Values estimated by a neural network:

MoCoSe₄ (space group Cm, monoclinic), neutral vacancy on the Mo sublattice, molybdenum chemical potential at its upper limit; ML-r²SCAN; defect formation enthalpy ΔHf 4.38 eV